Rough figures, taken from calculations and perturbed at random

| Crystal | Symmetry | Case | Theory | Remark | Result |
|---|---|---|---|---|---|
| m-HfO2 | - | nearest-neighbour configuration of Si on the Hf sublattice and one Ti atom in place of a host Hf atom | approximate HSE06 | - | energy released by the reaction Si_Hf(+1) + Ti_Hf(0) → Si_Hf–Ti_Hf(+1) 0.16 eV |
| tetragonal SrTiO3 | - | Al on the Ti sublattice as a nearest neighbour of an interstitial H atom | approximate HSE06 | sensitive to the host's soft mode; the perfect host can distort, which the reference lacks | binding energy associated with Al_Ti(-1) + H_i(+1) → Al_Ti–H_i(0) 0.21 eV |
| hafnon, HfSiO4 | - | aluminum on the silicon site paired with an Al_Si substitution | approximate HSE06 | the host may rearrange around Al_Si–Al_Si(+1) | energy gain upon Al_Si(0) + Al_Si(+1) → Al_Si–Al_Si(+1) 1.35 eV |
| rutile GeO2 | - | As_Ge substitution next to a missing O atom | approximate HSE06 | - | binding energy (positive if they attract) (As_Ge(-1) + v_O(0) → As_Ge–v_O(-1)) 1.29 eV |
| alpha-quartz SiO2 | P3221 | P_Si substitutional defect paired with a vacancy left by a missing O atom at nearest-neighbour distance | approximate HSE06 | P_Si–v_O(-3) is lower with its parts further apart; P_Si–v_O(-3) may not be converged; at or just beyond a band edge in HSE06 | transition level above valence band (-1/-3) 7.79 eV |
| Hf0.5Zr0.5O2 in hafnia's polar orthorhombic form, with Hf and Zr in alternate (001) planes | - | nearest-neighbour pair of the C_O substitutional defect and an empty O lattice site | approximate HSE06 | - | transition level above valence band (-2/-4) 4.73 eV |
| zinc-blende InP | - | -1 state of As_P bound to a nearest-neighbour P vacancy | approximate HSE06 | - | migration barrier (in all three dimensions) 2.13 eV |
| w-AlN | - | Hf_Al-Mg_Al complex | approximate HSE06 | - | ε(+1/0) − E_V 0.41 eV |
| Ge-I | - | O interstitial with In occupying one Ge site as its nearest neighbour | approximate HSE06 | - | binding energy (Fermi level at the valence band's top) 0.15 eV |
| sapphire (Al2O3) | - | Zr substituting for Al beside Si on the Al site | approximate HSE06 | some electrons of Si_Al–Zr_Al(-3) may be the host's own; some electrons of Si_Al(-2) may be the host's own | energy lowering upon pairing, Si_Al(-2) + Zr_Al(-1) → Si_Al–Zr_Al(-3) 1.72 eV |
| zinc-blende ZnSe | - | Al on Zn's site next to N on Se's site | approximate HSE06 | - | binding energy (Fermi level at the valence band's top) 1.22 eV |
| cuprite Cu2O | - | Zn substituting for Cu as a nearest neighbour of Na occupying one Cu site | approximate HSE06 | - | binding energy evaluated at the valence band's top 0.34 eV |
| molybdenite (MoS2) | P63/mmc | titanium on the molybdenum site paired with the sulfur vacancy | approximate HSE06 | - | 0/-1 ionization level above the VBM -0.33 eV |
| monoclinic ZrO2 | - | silicon replacing a zirconium atom paired with substitutional silicon on the zirconium sublattice | approximate HSE06 | - | neutral complex dissociation energy 0.8 eV |
| ZB GaAs | - | complex of magnesium on the gallium site and an extra, interstitial lithium atom | approximate HSE06 | - | binding energy with pair and constituents neutral 1.76 eV |
| wurtzite GaN | P63mc | nearest-neighbor pair of interstitial F and a Ca atom occupying a Ga site | approximate HSE06 | Ca_Ga–F_i can rearrange into a lower defect | ε(-1/-2) above the valence band maximum 1.45 eV |